All values below are estimates from a machine-learned model of what the named method would give, not calculations or measurements. Some random noise has been added.

For Ta at an interstitial site sitting between the Nb3Ge film and the Si(111) surface (remark: an idealized interface), the best-site segregation energy (interface minus semiconductor interior) at the ML-r2SCAN level of theory is -3.1 eV.
Result for P occupying one Si site where Ir2Si (Co2Si type) meets Si(110) (remark: an idealized interface), ML-r2SCAN level, segregation energy (best interface site versus semiconductor bulk, negative values favour pile-up): -0.7 eV.
For the work of separation (relaxed, with the impurity staying on whichever surface gives the lower energy) for ZrO2-ended cubic perovskite-type BaZrO3(001) covered first with P at 0.50 monolayer coverage and then with Cu(111) (remark: this method failed a lab check: a work of adhesion's change between two substrates), the ML-r2SCAN+rVV10 value is 0.7 J/m2.
The value we adopt for the ML-HSE06 association energy (energy released on pairing, with all species neutral) of a single W interstitial immediately neighbouring the C monovacancy in SiC (P63mc) is 4.5 eV.
Property: segregation energy (negative when the best interface site is more stable than a site inside the semiconductor); system: Ba (bcc) on SiGe(110) with the C-on-Si substitution at the interface (remark: an idealized interface); ML-r2SCAN value: -0.73 eV.
Note that the ML-HSE06 defect-defect binding energy for one Mg atom in place of a host Si atom in the first coordination shell of a single H interstitial in SiGe, ordered as zinc blende (the real alloy is random) (remark: all defects neutral) is 1.8 eV.
With ML-r2SCAN+rVV10, the relaxed work of separation (impurity left on the energetically preferred surface) for Ru(0001) deposited over Zr at 0.43 monolayer coverage on HfO2(-111) (baddeleyite structure) (remark: this method failed a lab check: a work of adhesion's change between two substrates) is 2.1 J/m².
With ML-HSE06, the neutral-pair binding energy for a defect pair in monolayer WS2 with C at a site normally held by S next to an extra N atom on the monolayer is about 2.8 eV.
Result for the Zr/Si(111) interface with interstitial Li (remark: an idealized interface), ML-r2SCAN level, interfacial segregation energy (energy at the preferred interface site, taking the semiconductor interior as zero): -0.88 eV.
ML-r2SCAN+rVV10 predicts the relaxed work of adhesion for La(111) deposited over Cl at a coverage of 1.57 ML on rock salt-type TaC(110) (remark: this method has passed no lab check, and failed one on pairs that react) to be 2.0 J/m2.
This section concerns the Au_i defect at the interface of amorphous Al0.6Hf0.4O1.7 on SiGe(001) (remark: an idealized interface; a learned potential made the glass), whose segregation energy (energy change on moving the dopant from inside the semiconductor to its most stable interface site) in ML-r2SCAN is -1.6 eV.
In the case of an interstitial Cl atom at the boundary between Si(110) and a film of ScGe (remark: an idealized interface), the interface segregation energy from ML-r2SCAN is -3.3 eV.
For the binding energy (separated minus paired, all defects neutral) of the nearest-neighbour configuration of the Pt interstitial and the Ag_i defect in cubic BN, ML-HSE06 yields about 2.5 eV.
ML-r2SCAN+rVV10 interfacial work of separation (both surfaces relaxed, impurity retained by the one that binds it more strongly) for the Sn(100)/fluorite-type CeO2(111) boundary decorated with a sheet density of 5.2e14 F atoms per cm² (remark: this method failed a lab check: a work of adhesion's change between two substrates): about 1.2 J/m2.
Going by ML-HSE06, the neutral-pair binding energy for substitutional Ni on the Hf site adjacent to one Co atom in an interstitial position in HfO2 (P21/c) should be about 5.56 eV.
